These calculated values have been blurred a little, so none is exact

According to approximate DFT-HSE06, Si on C's site next to a vacancy of C in 4H-SiC (space group P63mc) (remark: Si_C–v_C can rearrange into a lower defect) has an E_b for Si_C^0 + V_C^- -> (Si_C–V_C)^- (positive means attraction) of 1.16 eV.